ML estimates for materials that may not exist (not simulated directly).

Crystal & Space group & Functional & Elastic shear modulus [GPa] \\
\hline
Ag$_{6}$SiF$_{12}$ & R$\bar{3}$ & ML-r2SCAN+U & 9 \\
marcasite NiN$_{2}$ & - & ML-DFT-r2SCAN & 118 \\